Estimated by a model fitted to DFT

Within ML-estimated HSE06, substitutional Mg on the In site and the Zn_Ga substitutional defect side by side in CuAu-I ordered InGaAs2 [P-4m2] (an ordered alloy) is found to have a binding energy of the neutral pair of -0.07 eV.